Machine-learning estimates, not calculations

- silicon, interstitial Li atom paired with Na at an interstitial site at nearest-neighbour distance: ML-HSE06 binding energy (positive if they attract) (Li_i(+1) + Na_i(+1) + 2 e⁻ → Li_i–Na_i(0)) 0 eV
- 4H-SiC [P63mc], chlorine on the silicon site paired with substitutional titanium on the carbon sublattice: ML-predicted HSE06 (remark: shallow levels aren't counted) energy of the -2/-3 transition above the valence band top 3.12 eV
- monoclinic HfO2 [P21/c], Zr-on-Hf substitution adjacent to As on the O sublattice: estimated HSE06 (remark: shallow levels aren't counted) transition level above valence band (+3/+2) 2.08 eV
- α-Al2O3, oxygen vacancy next to a Ni_i interstitial: estimated HSE06 (remark: shallow levels aren't counted) position of the 0/-1 level above the VBM 7.01 eV